Rough figures, taken from calculations and perturbed at random

* h-BN, Mg_B-Mg_B complex: approximate HSE06 (remark: Mg_B–Mg_B(+2) can rearrange into a lower defect; the host may rearrange around Mg_B–Mg_B(+2); Mg_B–Mg_B can rearrange into a lower defect) complex binding energy, Mg_B(+1) + Mg_B(+1) → Mg_B–Mg_B(+2) 1.82 eV
* diamond cubic Si, C_i-C_i complex: approximate HSE06 equilibrium binding energy at the conduction band's bottom 2.95 eV
* 4H-SiC, Si monovacancy immediately neighbouring P substituting for C: approximate HSE06 (remark: P_C–v_Si can rearrange into a lower defect; v_Si can rearrange into a lower defect) complex binding energy for total charge -2 3.46 eV
* monoclinic HfO2, nearest-neighbour pair of C occupying one O site and Sr substituting for Hf: approximate HSE06 binding energy (positive if they attract) (C_O(+1) + Sr_Hf(-2) → C_O–Sr_Hf(-1)) 1.12 eV
* wurtzite GaN (P63mc), substitutional Mn on the Ga sublattice next to a V_Ga vacancy: approximate HSE06 reaction energy gain for Mn_Ga(-1) + v_Ga(-2) → Mn_Ga–v_Ga(-3) 0.44 eV
* wurtzite AlN, 1NN complex of one H atom in an interstitial position with interstitial N: approximate HSE06 binding energy of the pair in charge state +2 0.13 eV
* zinc-blende GaAs, beryllium on the gallium site paired with substitutional selenium on the arsenic sublattice: approximate HSE06 binding energy for all-neutral constituents 1.53 eV
* bixbyite In2O3, C on O's site next to F on O's site: approximate HSE06 (remark: C_O–F_O(+7) may not be converged; C_O(+6) may not be converged) fixed-charge binding energy (q = +7) -1.54 eV
* alpha-quartz SiO2 (P3221), S on O's site next to Sn on Si's site: approximate HSE06 (remark: S_O–Sn_Si(+3) may not be converged; S_O(+2) may not be converged; the host may rearrange around S_O(+2)) binding energy (positive if they attract) (S_O(+2) + Sn_Si(0) + h⁺ → S_O–Sn_Si(+3)) 2.39 eV
* Hf0.5Zr0.5O2 in hafnia's polar orthorhombic form, with Hf and Zr in alternate (001) planes, Y_Zr substitutional defect next to a single Y atom replacing Zr: approximate HSE06 complex binding energy for total charge 0 0.18 eV
* α-Al2O3 (R-3c), Cu_i interstitial beside a Mg_Al substitution: approximate HSE06 (remark: Mg_Al–Cu_i(+2) can rearrange into a lower defect; Mg_Al–Cu_i can rearrange into a lower defect) binding energy when E_F lies at the valence band's top 0.68 eV
* monoclinic ZrO2 (P21/c), substitutional magnesium on the zirconium sublattice beside magnesium in place of one zirconium atom: approximate HSE06 (remark: the host may rearrange around Mg_Zr–Mg_Zr(0)) binding energy (positive if they attract) (between neutral defects) 1.06 eV
* zircon, ZrSiO4, O vacancy in the first coordination shell of the P_Si substitutional defect: approximate HSE06 binding energy (attraction positive) for P_Si(+1) + v_O(+2) → P_Si–v_O(+3) -0.5 eV
* C (Fd-3m), nearest-neighbour configuration of substitutional Sn on the C site and the Sn_C substitutional defect: approximate HSE06 (remark: Sn_C–Sn_C(+2) may not be converged) fixed-charge binding energy for Sn_C(0) + Sn_C(0) + 2 h⁺ → Sn_C–Sn_C(+2) -1.46 eV
* InGaZnO4 (P2/m), Li_Zn substitution next to Mg on the Zn site, an ordered alloy: approximate HSE06 E_B (neutral) 0.12 eV